Estimates, from a fitted model

# ML-estimated second-order elastic constant C33 [gigapascals]
Li0.98Na0.02C6 = 82
FeHF = 105
HoNi₂Cl₂F = 81
Mg₀.₀₆₃Zr₀.₀₂₅₂Si₀.₀₃₇₈Al₀.₈₇₄N = 341
Ga₀.₆₈Sc₀.₃₂N = 269
CsBa6TaAl2F24 = 78
Ge0.88Cl0.12S2 (P-3m1) = 27.5
trigonal NaLi₃Cr₂O₈ (P-3m1) = 89
tetragonal TmPS₄ (I-4) = 77
SrGaCu₄O₆ = 93